ML estimates for real and hypothetical materials (not calculations).

tetragonal CaWO4, for T = 300 K by ML-r2SCAN meta-GGA -> k_L (no isotope scattering) 3.0 W/m·K
triclinic Mg3Sc3FeBO10 (space group #2), temperature: 300 by ML-r2SCAN meta-GGA -> isotope-pure κ_ph at T = 300 K, averaged over directions (BTE, r2SCAN) 9 W/m·K
triclinic Lu4Hf3O12 (space group #2) by ML-r2SCAN meta-GGA -> isotope-pure κ_ph at T = 300 K, averaged over directions (BTE, r2SCAN) 5 W/m·K
orthorhombic KNa2AgO2 (space group #58) by ML-r2SCAN meta-GGA -> isotope-pure κ_ph at T = 300 K, averaged over directions (BTE, r2SCAN) 2.4 W/m·K
rhombohedral ordered Ge0.5Si0.5P (space group #160), temperature: 300 by ML-r2SCAN meta-GGA -> isotope-pure κ_ph at T = 300 K, averaged over directions (BTE, r2SCAN) 64 W/m·K
orthorhombic AlInB4As5P (space group #26), temperature: 300 by ML-r2SCAN meta-GGA -> isotope-pure κ_ph at T = 300 K, averaged over directions (BTE, r2SCAN) 40 W/m·K
monoclinic Rb2Li10CeMg4O12 (space group #9) by ML-r2SCAN meta-GGA -> isotope-pure κ_ph at T = 300 K, averaged over directions (BTE, r2SCAN) 2.5 W/m·K
hexagonal BO (space group #194), temperature: 300 by ML-r2SCAN+rVV10 -> isotope-pure κ_ph at T = 300 K, averaged over directions (BTE, r2SCAN) 164 W/m·K